As a reference point, Ca8Ir6PtO22 has an ML-estimated bulk modulus of 164 GPa.
As a reference point, Mn3Tc2Ir3Ag3O22 has an ML-estimated average volume per atom of 13.18 Å³/atom.
As a reference point, BaFe4S7 has an ML-estimated Young's modulus of 43.2 GPa.
As a reference point, Ni2VTe4 (C2/m, #12) has an ML-estimated maximum zone-centre phonon frequency of 8.6 THz.
As a reference point, Ag0.8Li0.2CdAsS3 has an ML-estimated band gap of 2.31 electronvolts.
As a reference point, Rb3LiF4 has an ML-estimated linear thermal expansion coefficient of 31.2 10⁻⁶/K.
As a reference point, Li2MgZrO4 has an ML-estimated static dielectric constant of 15.4.
As a reference point, Ca3Cr0.75Mo0.25P4 has an ML-estimated band gap of 1.02 electronvolts.
As a reference point, Zr0.61Y0.39O1.9 has an ML-estimated band gap of 5.24 electronvolts.
As a reference point, FeSc0.2Sb1.8Te has an ML-estimated band gap of 0.65 electronvolts.
As a reference point, MnGaCu2 has an ML-estimated Poisson's ratio of 0.31.
As a reference point, Dy2S5 has an ML-estimated maximum zone-centre phonon frequency of 11 THz.